amorphous silicon tungsten magnesium oxide (Si0.76W0.14Mg0.1O2.04) / ML-r2SCAN+rVV10 (remark: a learned potential made the glass) / Young's modulus of elasticity: 58 GPa
Co-B-Ge metallic glass (23 at.% B and 2 at.% Ge, balance Co) / ML-r2SCAN (remark: a learned potential made the glass; the modulus is about 15% above a fully relaxed glass's) / Young's modulus of elasticity: 182 GPa
a-Ge:H (42 at.% H, 2.115 g/cc) / ML-r2SCAN+rVV10 (remark: a learned potential made the glass) / Young's modulus of elasticity: 77 GPa
amorphous niobium lanthanum silicon oxide (La/(Nb+La+Si) = 0.24, Si/(Nb+La+Si) = 0.09) / ML-r2SCAN+rVV10 (remark: a learned potential made the glass) / Young's modulus of elasticity: 71 GPa
amorphous lanthanum hafnium zirconium yttrium oxide (Hf/(La+Hf+Zr+Y) = 0.21, Zr/(La+Hf+Zr+Y) = 0.2, Y/(La+Hf+Zr+Y) = 0.2) / ML-r2SCAN+rVV10 (remark: a learned potential made the glass) / Young's modulus of elasticity: 107 GPa
amorphous Si85Bi15 oxynitride with 64% N / ML-r2SCAN+rVV10 (remark: a learned potential made the glass) / Young's modulus of elasticity: 156 GPa
Fe-B-Zr-Ta metallic glass (16 at.% B, 14 at.% Zr and 12 at.% Ta, balance Fe) / ML-r2SCAN (remark: a learned potential made the glass; the modulus is about 15% above a fully relaxed glass's) / Young's modulus of elasticity: 141 GPa
amorphous hafnium lead oxide (Pb/(Hf+Pb) = 0.47) / ML-r2SCAN+rVV10 (remark: a learned potential made the glass) / Young's modulus of elasticity: 63 GPa
a-Se-Zr-Na-As (34 at.% Zr, 24 at.% Na and 6 at.% As, balance Se) / ML-r2SCAN+rVV10 (remark: a learned potential made the glass) / Young's modulus of elasticity: 46 GPa
amorphous Co71B9Fe11Si9 / ML-r2SCAN (remark: a learned potential made the glass; the modulus is about 15% above a fully relaxed glass's) / Young's modulus of elasticity: 165 GPa
amorphous magnesium silicon titanium oxide (Si/(Mg+Si+Ti) = 0.24, Ti/(Mg+Si+Ti) = 0.11) / ML-r2SCAN+rVV10 (remark: a learned potential made the glass) / Young's modulus of elasticity: 113 GPa
Ga-Co-B-Si metallic glass (40 at.% Co, 11 at.% B and 8 at.% Si, balance Ga) / ML-r2SCAN (remark: a learned potential made the glass; the modulus is about 15% above a fully relaxed glass's) / Young's modulus of elasticity: 132 GPa
amorphous lanthanum aluminum zirconium oxide (Al/(La+Al+Zr) = 0.28, Zr/(La+Al+Zr) = 0.07) / ML-r2SCAN+rVV10 (remark: a learned potential made the glass) / Young's modulus of elasticity: 89 GPa
a-Ag-Ge-As (37 at.% Ge and 15 at.% As, balance Ag) / ML-r2SCAN+rVV10 (remark: a learned potential made the glass) / Young's modulus of elasticity: 52 GPa
Co-B-Ta metallic glass (19 at.% B and 18 at.% Ta, balance Co) / ML-r2SCAN (remark: a learned potential made the glass; the modulus is about 15% above a fully relaxed glass's) / Young's modulus of elasticity: 195 GPa
a-Se-Al-P (16 at.% Al and 10 at.% P, balance Se) / ML-r2SCAN+rVV10 (remark: a learned potential made the glass) / Young's modulus of elasticity: 18 GPa